Crystal, Space group, Theory, n∞
RbLi2PS4, I-42m, ML-r2SCAN shifted to the HSE06 gap+SOC, 2.0
Cs2H2O7P2, "C2/c, monoclinic", ML-r2SCAN shifted to the HSE06 gap, 1.55
Bi2S4Sr, "Cmcm, orthorhombic", ML-r2SCAN shifted to the HSE06 gap+SOC, 3.5
C2LaO6Rb, "C2/c, monoclinic", ML-r2SCAN shifted to the HSE06 gap, 1.6
Cl6Rb2U, "P-3m1, trigonal", ML-r2SCAN+U shifted to the HSE06 gap, 1.7
I3La5O10Se2, "P2_1, monoclinic", ML-r2SCAN shifted to the HSE06 gap, 2.0
Ag16Ge7Mg8O32Si, "I-4, tetragonal", ML-r2SCAN shifted to the HSE06 gap, 2.0
CaGe2P4Sr, "P-1, triclinic", ML-r2SCAN shifted to the HSE06 gap, 3.1